ML estimates for possibly hypothetical materials

With ML-r²SCAN with HSE06 band edges, we obtain for Ta on W's site in Ca2MgWO6 in P21/c (remark: further charges may be stable) an acceptor level (0/-) above Ev of 1.16 eV.